These calculated values have been blurred a little, so none is exact.

According to approximate HSE06, the segregation energy (from the interior of Al0.25Ga0.75As) for F_i at the Al0.25Ga0.75As/GaAs(001) heterointerface (1.56×10¹⁴ per cm²) equals about -0.11 eV.
Within the approximate r2SCAN approximation, the segregation energy (from the interior of GaAs) for silicon substituted for gallium or indium at the interface between In0.25Ga0.75As and the GaAs(001) substrate (1.56×10¹⁴ per cm²) takes the value about -0.11 eV.
Approximate HSE06 segregation energy (from the interior of InAs) for H_i at the InAs/GaSb(001) heterointerface (1.33×10¹⁴ per cm²): about -0.08 eV.
In the approximate HSE06 description of germanium substituted for gallium or indium at the interface between In0.5Ga0.5P and the GaAs(001) substrate (1.56×10¹⁴ per cm²), the segregation energy (from the interior of GaAs) is about -0.01 eV.
Turning to carbon substituted for arsenic or phosphorus at the interface between In0.5Ga0.5P and the GaAs(001) substrate (0.78×10¹⁴ per cm²), the approximate r2SCAN segregation energy (from the interior of GaAs) amounts to 0.05 eV.
Note on silicon substituted for aluminum or gallium at the interface between Al0.5Ga0.5As and the GaAs(001) substrate (1.56×10¹⁴ per cm²): segregation energy (from the interior of Al0.5Ga0.5As) with approximate HSE06 is about 0.01 eV.
The approximate r2SCAN segregation energy (from the interior of GaN) for B in place of Al or Ga at the interface of AlN on GaN(0001) (2.85×10¹⁴ per cm²) is 0.0 eV.
Approximate HSE06 segregation energy (from the interior of Si0.5Ge0.5) for the Si0.5Ge0.5/Ge(001) heterojunction with an interfacial Ge or Si atom replaced by Be (1.55×10¹⁴ per cm²) (remark: the alloy is an ordered stand-in): about -0.57 eV.
[approximate HSE06] The segregation energy (from the interior of Ge) for substitutional Mg on Ge or Si sites at the Ge/Si0.25Ge0.75(001) interface (1.59×10¹⁴ per cm²) (remark: the alloy is an ordered stand-in) is about 0.0 eV.
